A fitted model's guesses for real and hypothetical materials (not calculations):

ML-r²SCAN with HSE06 band edges run on Sr₃WO₆ (P2₁/c, monoclinic), F replacing O, in the growth that favours it most (remark: further charges may be stable) finished: midgap formation energy = -0.74 eV
ML-r²SCAN with HSE06 band edges run on Nd₂WO₆ (C2/c, monoclinic), O-site vacancy, in the growth that favours it most (remark: further charges may be stable) finished: midgap formation energy = -0.59 eV